Estimated by a model fitted to DFT

Compound & Theory & Ideal work of separation (W_sep) [J/m^2] \\
\hline
YPt2 (100) [Fd-3m] with a Pd4Se (001) [P-421c] overlayer & estimated r2SCAN+rVV10 & 4.36 \\
LiPd (10-10) [P-6m2] with a CoPt (101) [P4/mmm] overlayer & estimated r2SCAN+rVV10 & 3.25 \\